Learned estimates of DFT results for materials that may not exist (not calculations):

ML-DFT-HSE06 gives Cr1 Mn1 O6 S1 (P4₂nm) a magnetic moment per atom of 0.001 μB per atom.

ML-r²SCANh predicts that KAgSn2Te3 (P63mc) has a magnetic moment per atom of 0.000 μB per atom.